{"formula": "tetragonal NbAsSe₆", "sg": "I4₁/amd", "xc": "ML-r2SCAN+rVV10", "shear modulus of elasticity [GPa]": 19.2}